## PbZnTe₂ (R3m, #160), temperature: 300
ML-r²SCAN+rVV10 results
directionally averaged lattice thermal conductivity κ_l at 300 K for a monoisotopic composition (Peierls–Boltzmann equation, r2SCAN): 1.76 W/mK

## Sr₄Al₄CdSbAs₄P (P2₁/m, #11), for T = 300 K
ML-r²SCAN+rVV10 results
lattice contribution to thermal conductivity in the isotopically pure limit: 2.51 W/mK

## CaGeTe2 (P4/mmm), at 300 K
ML-r2SCAN results
lattice contribution to thermal conductivity in the isotopically pure limit: 2.24 W/mK

## BaSeO₃ (P2₁/m, #11), for T = 300 K
ML-r2SCAN results
lattice contribution to thermal conductivity in the isotopically pure limit: 1.90 W/mK

## Mg₂CdN₂ (R-3m, #166), for T = 300 K
ML-r2SCAN results
lattice contribution to thermal conductivity in the isotopically pure limit: 11.7 W/mK

## GdScB₂N₄ (R-3m, #166), temperature: 300
ML-r2SCAN results
directionally averaged lattice thermal conductivity κ_l at 300 K for a monoisotopic composition (Peierls–Boltzmann equation, r2SCAN): 14.3 W/mK

## Ba₃Al₃N₅ (P-1, #2)
ML-r2SCAN results
directionally averaged lattice thermal conductivity κ_l at 300 K for a monoisotopic composition (Peierls–Boltzmann equation, r2SCAN): 3.7 W/mK

## CsMg₃GeBi (P4/nmm, #129), temperature: 300
ML-r2SCAN results
directionally averaged lattice thermal conductivity κ_l at 300 K for a monoisotopic composition (Peierls–Boltzmann equation, r2SCAN): 2.49 W/mK